{"formula": "CaAl2HfO6", "sg": "I41/a", "xc": "ML-r2SCAN meta-GGA", "electron density of states mass [m_e]": 1.77}